Estimates for ideal, clean interfaces

According to ML-estimated r2SCAN+rVV10, a film of Fe(111) [Im-3m] on Ba2BiSbO6(10-14) [R-3] (remark: this method failed a lab check: work of separation) has a work of separation of 1.79 J/m².
At the ML-estimated r2SCAN+rVV10 level, a film of AuSn(10-10) [P63/mmc] on Ni3C(01-12) [R-3c] shows a work of separation of 3.04 J/m².
According to ML-estimated r2SCAN+rVV10, a film of BiAlO3(11-20) [R3c] on CaCN2(01-12) [R-3m] has a work of separation of 1.36 J/m².
At the ML-estimated r2SCAN+rVV10 level, a film of Pd2B(110) [Pnnm] on Ba2ZnBi2(011) [Ibam] (remark: this method failed a lab check: work of separation) shows a work of separation of 1.67 J/m².